Surrogate-model predictions

With ML-predicted HSE06, we obtain for F on S's site next to interstitial N in bulk 2H-MoS2 (remark: shallow levels aren't counted) a ε(0/-1) − E_V of 1.13 eV.
Calculations on an extra Mn atom between lattice sites immediately neighbouring one Cu atom in an interstitial position in rock-salt MgO with ML-HSE06 yield a binding energy of the neutral pair of 0.99 eV.